Machine-learning estimates, not calculations

## monoclinic HfO2 in P21/c, Sr occupying one Hf site and the Fe-on-Hf substitution on neighbouring sites
estimated HSE06 results
energy gain upon Fe_Hf(+1) + Sr_Hf(0) → Fe_Hf–Sr_Hf(+1): 0.71 eV

## sapphire (Al2O3), nearest-neighbor pair of Sn in place of one Al atom and Mg replacing an Al atom
ML-HSE06 results
fixed-charge binding energy for Mg_Al(0) + Sn_Al(+1) → Mg_Al–Sn_Al(+1): 0.15 eV